{"formula": "Ca2BeN2", "sg": "I4/mmm", "case": "interstitial N", "xc": "ML-r2SCAN with HSE06 band edges", "remark": "further charges may be stable", "(0/-) thermodynamic transition level above the valence band edge [eV]": 1.17}
{"formula": "monolayer BiOI on Zr(0001)", "xc": "ML-r2SCAN+rVV10 with HSE06 band edges", "remark": "this method failed a lab check", "n-type SBH [eV]": -0.71}
{"formula": "amorphous Ge11Sb14Se75", "xc": "ML-r2SCAN with HSE06's shift", "remark": "a learned potential made the glass; this method failed a lab check", "estimated Tauc band gap [eV]": 1.49}
{"formula": "amorphous As29Ga23S48", "xc": "ML-r2SCAN+rVV10", "remark": "a learned potential made the glass", "Young's modulus of elasticity [GPa]": 31.6}
{"formula": "Sc3C2", "sg": "R-3c", "xc": "ML-r²SCAN", "average linear thermal expansivity at T = 300 K [ppm/°C]": 6.8}
{"formula": "Ge(100) covered by VSn2", "xc": "ML-r2SCAN with HSE06 band edges", "remark": "this method failed a lab check", "n-type SBH [eV]": 0.70}
{"formula": "Fe2NbIn", "sg": "P4/mmm", "xc": "ML-r²SCAN", "Drude plasma frequency [eV]": 2.59}
{"formula": "Ba4TaBi2IrO12", "sg": "P-1", "xc": "ML-r2SCANh", "estimated band gap Eg [eV]": 1.06}
{"formula": "tetragonal Sr3Ru2O7", "case": "neutral vacancy on the oxygen sublattice (V_O), O-rich conditions", "xc": "ML-r²SCAN", "formation energy [eV]": 3.74}
{"formula": "Dy3S2", "sg": "R-3m", "case": "single Dy ↔ S site swap, charge: 0", "xc": "ML-r²SCAN", "antisite pair formation energy (nearby sites) [eV]": 6.84}
{"formula": "Cs2IF5", "sg": "R-3", "xc": "ML-r²SCAN", "compression modulus [GPa]": 16.6}
{"formula": "Ag(001) on CaSnO3(001) (orthorhombic perovskite structure)", "xc": "ML-r2SCAN+rVV10 with HSE06 band edges", "n-type SBH [eV]": 0.89}
{"formula": "K2Sr(SnO3)2", "sg": "R-3m", "xc": "ML-r²SCAN", "hole effective mass [mₑ]": 3.04}
{"formula": "ThCu2Bi2", "sg": "P-3m1", "case": "(0001) surface", "xc": "ML-r²SCAN", "specific surface energy [J m⁻²]": 0.17}
{"formula": "Dy3NiGe2", "sg": "Pnma", "xc": "ML-r²SCAN", "Drude plasma frequency [eV]": 1.64}
{"formula": "EuGa18B5ON23", "sg": "P1", "xc": "ML-r2SCANh", "remark": "without LO-TO splitting", "highest-frequency Γ mode without LO–TO splitting [cm⁻¹]": 1053}
{"formula": "orthorhombic BaTiO3(010)/rhombohedral Bi2Se3(0001)", "xc": "ML-r2SCAN+rVV10 with HSE06 band edges", "valence band discontinuity ΔEv (positive if higher in BaTiO3) [eV]": -1.27}
{"formula": "double perovskite Ca3TeO6", "xc": "ML-HSE", "remark": "without LO-TO splitting", "highest-frequency Γ mode without LO–TO splitting [cm⁻¹]": 743}
{"formula": "TiZn3", "sg": "P4/mmm", "xc": "ML-r²SCAN", "Drude plasma frequency [eV]": 4.72}
{"formula": "In0.25Al0.75As/GaAs0.5625P0.4375 on GaAs(001)", "xc": "ML-HSE06 with spin–orbit coupling", "remark": "this method failed a lab check", "conduction band discontinuity ΔEc (positive if higher in GaAs0.5625P0.4375) [eV]": 0.08}
{"formula": "amorphous Fe40Co13N47", "xc": "ML-r²SCAN", "remark": "a learned potential made the glass", "dens. [g/cm3]": 5.94}
{"formula": "cubic ZnS(110)/tetragonal LiOH(001)", "xc": "ML-r2SCAN+rVV10 with HSE06 band edges", "valence band discontinuity ΔEv (positive if higher in ZnS) [eV]": -0.12}
{"formula": "amorphous Ge11As21Se68", "xc": "ML-r²SCAN", "remark": "a learned potential made the glass", "zero-frequency dielectric constant": 9.2}
{"formula": "KLi3(NH2)4", "sg": "I-4", "xc": "ML-r²SCAN", "low-frequency dielectric constant": 6.49}